Estimated by a model fitted to DFT

Crystal, Space group, System, Method, Binding energy (positive if they attract) (between neutral defects) [eV]
monoclinic HfO2, P21/c, Re on Hf's site next to Sr on Hf's site, ML-estimated HSE06, 5.03